Estimated by a model fitted to DFT

Crystal	Symmetry	Case	Method	Remark	Result
2H-WS2	P63/mmc	Be on W's site next to Sn on W's site	ML-HSE06	shallow levels aren't counted	(2-/3-) charge transition level below the CBM 0.02 eV
wurtzite GaN	#186	interstitial fluorine atom adjacent to arsenic at the nitrogen position (F_i–As_N)	ML-HSE06	shallow levels aren't counted	(2+/+) charge transition level below the CBM 2.59 eV